Compound; Theory; Remark; Young's modulus [GPa]
amorphous Zr78Mg22 oxide; ML-r2SCAN+rVV10; a learned potential made the glass; 138